Crystal	Symmetry	Theory	Result
BaZn₂(AsO₄)₂	P2₁/c, monoclinic	ML-r2SCAN meta-GGA	high-frequency relative permittivity 2.89
Ni2SO4	Fddd	ML-r2SCAN meta-GGA	electronic contribution to the dielectric constant from r2SCAN 4.14